Wherever a method is named below, the value is a machine-learned estimate of what it would give, not a calculation or measurement. Some random noise has been added.

The ML-predicted HSE06 overall cluster binding energy (all species neutral, positive when more stable than the fully separated parts) for a monovacancy with two P and one Be substituted in its first shell in germanium is about 3.7 eV.
In ML-predicted HSE06, the neutral-pair binding energy (positive when the pair is more stable than its separate neutral parts) associated with an extra Mo atom between lattice sites adjacent to an interstitial Ru atom in Ge (Fd-3m) is about 1.44 eV.
Note on an interstitial Mn atom paired with a substitutional Y atom at nearest-neighbour distance in Ge (Fd-3m) (remark: all defects neutral): defect-pair binding energy with ML-predicted HSE06 is 1.9 eV.
Q: What is the ML-predicted HSE06 pair binding strength (energy by which the neutral pair lies below its separate neutral constituents) for a defect pair in SiGe (F-43m) with the Pd-on-Ge substitution next to an extra Sc atom between lattice sites? A: 2.3 eV.
For the nearest-neighbour configuration of the Al_i defect and substitutional Cd in Si, the ML-predicted HSE06 binding energy (separated minus paired, all defects neutral) is about 2.2 eV.
Density functional theory with ML-predicted HSE06 puts the binding energy (separated minus paired, all defects neutral) for an interstitial Cr atom immediately neighbouring Li occupying one Ge site in Ge at about 2.43 eV.
Applied to a complex of the Ti_Ge substitutional defect and substitutional Sr on the Ge site at nearest-neighbour separation in Ge (remark: all defects neutral), ML-predicted HSE06 gives the binding energy as 2.0 eV.
Result for Hf at a site normally held by Si with substitutional Pt as its nearest neighbour in Si (Fd-3m), ML-predicted HSE06 level, complex binding energy (sum of the two neutral formation energies minus that of the neutral pair): 1.3 eV.
